Estimates for ideal, clean interfaces

Q: What does ML-r²SCAN+rVV10 give for a film of ZrAl₃(001) on KrF₂(101) (remark: this method failed a lab check: work of separation)?
A: The W_sep is 5.93 J m-2.

Task: estimate the ML-r²SCAN+rVV10 result for Fm-3m TiN(100) on P6/mmm LaGa2(0001).
Answer: W_sep 1.47 J m-2

Task: estimate the ML-r²SCAN+rVV10 result for a film of Cr₅B₃(101) on RbF(100) (remark: this method failed a lab check: work of separation).
Answer: W_sep 0.64 J m-2

Q: What does ML-r²SCAN+rVV10 give for Pm-3m YbPd(110) on R-3m RbErO2(0001) (remark: this method failed a lab check: work of separation)?
A: The W_sep is 0.32 J m-2.

Q: What does ML-r²SCAN+rVV10 give for a film of Ti₂AlN(0001) on Ni₂Si(100)?
A: The W_sep is 4.82 J m-2.

Task: estimate the ML-r²SCAN+rVV10 result for a film of RuAl(100) on ZnCl₂(010) (remark: this method failed a lab check: work of separation).
Answer: W_sep 1.75 J m-2

Task: estimate the ML-r²SCAN+rVV10 result for Fm-3m NdTe(100) on Fm-3m Co(110).
Answer: W_sep 2.18 J m-2

Task: estimate the ML-r²SCAN+rVV10 result for a film of SmRh(100) on BeSiN₂(100) (remark: this method failed a lab check: work of separation).
Answer: W_sep 2.85 J m-2

Task: estimate the ML-r²SCAN+rVV10 result for a film of Ta₅N₆(0001) on PtSn₂(110).
Answer: W_sep 2.33 J m-2

Task: estimate the ML-r²SCAN+rVV10 result for a film of B(101̄1) on cubic CuI(111)B.
Answer: W_sep 1.43 J m-2

Q: What does ML-r²SCAN+rVV10 give for a film of W₂B(001) on tetragonal YSi₂(001)?
A: The W_sep is 5.57 J m-2.

Q: What does ML-r²SCAN+rVV10 give for Fm-3m K2PtCl6(100) on P42/mnm MnF2(110)?
A: The W_sep is 0.32 J m-2.